Values estimated by a neural network for possibly hypothetical materials (not calculations).

According to ML-r2SCAN+rVV10 with HSE06 band edges, BaMg2P2 (0001) on top of MoSe2 (0001), lattice match 2 has a valence band lineup (BaMg2P2 measured from MoSe2) of 0.71 eV.
According to ML-r2SCAN+rVV10 with HSE06 band edges, Pna21 BeSiN2(010) on R3m BaTiO3(11-20) has a valence band lineup (BeSiN2 measured from BaTiO3) of 1.44 eV.
According to ML-r2SCAN+rVV10 with HSE06 band edges, P4/nmm LaCuOS(101) on Fm-3m CaTe(100) has a valence band lineup (LaCuOS measured from CaTe) of -0.28 eV.
At the ML-r2SCAN+rVV10 with HSE06 band edges level, SrP (10-10) on top of Nd2O3 (0001) (remark: 4f levels left out) shows a valence band lineup (SrP measured from Nd2O3) of 2.99 eV.